Estimates for ideal, clean interfaces

compound, theory, remark, work of separation [J/m²]
cubic BeSe(110)/cubic BN(110) interface, surrogate r2SCAN+rVV10, -, 1.03
tetragonal CuGaS2(110)/monoclinic Cu2SnS3(010) interface, surrogate r2SCAN+rVV10, -, 1.37
hexagonal ThIr5(0001)/orthorhombic MgB4(001) interface, surrogate r2SCAN+rVV10, this method failed a lab check: work of separation, 4.92
Fm-3m Pt(110) on I-42m Ag2BaGeS4(100), surrogate r2SCAN+rVV10, this method failed a lab check: work of separation, 1.67
R-3c LaAlO3(10-11) on Pnma BaI2(001), surrogate r2SCAN+rVV10, -, 0.86
hexagonal K3As(0001)/tetragonal Ga2AsP(100) [zincblende (110)] interface, surrogate r2SCAN+rVV10, -, 0.47
cubic Ta(110)/cubic NiSi2(110) interface, surrogate r2SCAN+rVV10, -, 4.14
orthorhombic HfSi2(001)/tetragonal ZrH2(101) interface, surrogate r2SCAN+rVV10, -, 2.22
cubic ScB12(110)/hexagonal Ti5Si3(10-10) interface, surrogate r2SCAN+rVV10, -, 5.35
rhombohedral RbTbSe2(10-11)/cubic Li2Te(111) interface, surrogate r2SCAN+rVV10, -, 0.4
cubic LaRu2(100)/orthorhombic LaGaO3(100) interface, surrogate r2SCAN+rVV10, this method failed a lab check: work of separation, 1.83
hexagonal MoP(10-11)/cubic Ca(100) interface, surrogate r2SCAN+rVV10, -, 2.18